Output of a DFT surrogate for materials that may not exist.

Nb2InGaO8 (Cc) by ML-r2SCAN, quasi-harmonic to first order -> αV/3 at room temperature (r2SCAN) 6 ×10⁻⁶ K⁻¹
RbZnSbCl6 (P312) by ML-HSE06 -> estimated electronic band gap 4.3 eV